Machine-learning estimates, not calculations

Calculations on F migration by the vacancy mechanism in ZnS (F-43m) (zinc-blende, on S's site, paired with a vacancy of S, charge +3) with ML-r²SCAN yield a migration barrier of 1.63 eV. Calculations on Sb migration by the interstitial mechanism in ZrO2 (P21/c) (monoclinic, charge +1) with ML-r²SCAN yield a migration barrier of 2.23 eV.